Estimated by a model fitted to DFT

## praseodymium niobate (22-1) (C2/c) covered by CaMg2As2(10-11) (P-3m1)
ML-r2SCAN+rVV10 results
work of separation: 0.8 J/m²

## sodium(111) (Im-3m) covered by Ti3Ge(101) (I-4)
ML-r2SCAN+rVV10 results
work of separation: 1.2 J/m²

## RbTbS2(10-14) (R-3m) covered by SrN6(011) (Fddd)
ML-r2SCAN+rVV10 results
work of separation: 0.3 J/m²

## BiGaO3(100) (Pcca) covered by distrontium germanide (100) (Pnma)
ML-r2SCAN+rVV10 results
work of separation: 1.5 J/m²

## V6C5(0001) (P3112) covered by tantalum nitride (11-20) (P-6m2)
ML-r2SCAN+rVV10 results
work of separation: 4.4 J/m²

## tantalum diantimonide (10-1) (C2/m) covered by HoTl(111) (Pm-3m)
ML-r2SCAN+rVV10 results
work of separation: 2 J/m²

## Pm-3m TiRe(100) on P63/mmc Ti(10-11)
ML-r2SCAN+rVV10 results
work of separation: 6.4 J/m²

## Cmcm TiSi2(021) on Fm-3m Co2FeGa(111)
ML-r2SCAN+rVV10 results
work of separation: 4.5 J/m²

## cadmium sulfide (110) (F-43m) covered by Pt2Ge(10-10) (P-62m)
ML-r2SCAN+rVV10 results
remark: this method failed a lab check: work of separation
work of separation: 1.2 J/m²

## indium(001) (I4/mmm) covered by scandium antimonide (100) (Fm-3m)
ML-r2SCAN+rVV10 results
work of separation: 0.8 J/m²

## I4/mmm In(101) on R3m NiS(11-20)
ML-r2SCAN+rVV10 results
work of separation: 1.2 J/m²

## P42/mnm NiF2(110) on F-43m GaN(100)
ML-r2SCAN+rVV10 results
work of separation: 2.5 J/m²

## Pmmn Cu3Ge(100) on P63/mmc SrAgP(0001)
ML-r2SCAN+rVV10 results
remark: this method failed a lab check: work of separation
work of separation: 1.1 J/m²

## P-6m2 ZrTe(10-10) on Fm-3m ZrC(100)
ML-r2SCAN+rVV10 results
work of separation: 0.6 J/m²

## silver(111) (Fm-3m) covered by bismuth ruthenate (100) (Fd-3m)
ML-r2SCAN+rVV10 results
work of separation: 1.1 J/m²

## silica(100) (P41212) covered by gallium arsenide (110) (F-43m)
ML-r2SCAN+rVV10 results
work of separation: 1.4 J/m²